Crystal; Symmetry; Case; Method; Remark; Result
interface between a-Hf0.9P0.1O2.05 and InAs; -; -; ML-r2SCAN with hybrid band edges; "a learned potential made the glass; this method failed a lab check"; conduction band discontinuity ΔEc (positive if higher in Hf0.9P0.1O2.05) 3.62 eV
Th4SnGe3Rh8; P4/mmm; -; ML-r²SCAN; -; shear modulus 43.3 GPa
HfAs; I4_1md; -; ML-r²SCAN; -; direction-averaged coefficient of linear thermal expansion (CLTE) at room temperature 7.8 ppm/K
ThZr2Nb3N8; Cmcm; (023) slab; ML-r²SCAN; -; specific surface energy 1.61 J m⁻²
NaCeAgSe3; P2_1/m; -; ML-r2SCAN, quasi-harmonic to first order; -; mean linear thermal expansion coefficient at room temperature from r2SCAN 21.1 ppm/K
Rb2HAsO4·2H2O; P2_1/c; -; ML-r²SCAN; -; shear modulus 10.0 GPa
SrGd2Ta2O9; Cmc2_1; Ta vacancy; ML-r2SCAN with HSE06 band edges; further charges may be stable; (+/0) CTL above the VBM 0.95 eV
amorphous B62N23H15 at 1.821 g/cm³; -; -; ML-r²SCAN; a learned potential made the glass; εs 7.08
a-AlSiON (31.8 at.% Al, 11.2 at.% Si, 31.4 at.% O and 25.7 at.% N); -; -; ML-r2SCAN+rVV10; a learned potential made the glass; density ρ 3.05 g/cm3
LaMoO4; C2/c; -; ML-PBEsol+U; without LO-TO splitting; maximum zone-center phonon frequency (no LO-TO splitting) 789 1/cm
K10BaRu3O8F10; Amm2; -; ML-r²SCAN; -; me* 14.8 m_0
amorphous Ge43Te20Se37; -; -; ML-r²SCAN; a learned potential made the glass; εs 19.5